Estimated by a model fitted to DFT

Compound; Functional; Remark; Work of separation [J/m²]
cubic MgAu(100)/tetragonal TiAl3(001); estimated r2SCAN+rVV10; -; 2.81
Cmcm CaPtO3(110) on P4/nmm ThOSe(001); estimated r2SCAN+rVV10; -; 1.35
cubic PtAl(100)/trigonal ZrTe2(0001); estimated r2SCAN+rVV10; -; 0.86
L12 NbIr3(110)/fcc Au(111); estimated r2SCAN+rVV10; -; 3.35
Cmce CoGe2(111) on Fm-3m La(100); estimated r2SCAN+rVV10; -; 2.94
tetragonal CoSn2(101)/hexagonal LaGa2(10-11); estimated r2SCAN+rVV10; -; 1.68
Pnma Nb2C(100) on Cmcm V2B3(010); estimated r2SCAN+rVV10; -; 4.78
cubic ScAs(100)/tetragonal Ta2Se(001); estimated r2SCAN+rVV10; -; 0.44
orthorhombic Rb2PtS2(001)/rhombohedral CaCN2(01-12); estimated r2SCAN+rVV10; -; 0.29
cubic FeNi3(100)/tetragonal TeO2(100); estimated r2SCAN+rVV10; this method failed a lab check: work of separation; 2.29
AuCu3-type TmIn3(110)/cubic MgS(100); estimated r2SCAN+rVV10; this method failed a lab check: work of separation; 0.68
α-Ga(111)/hexagonal Ni3N(10-11); estimated r2SCAN+rVV10; -; 4.14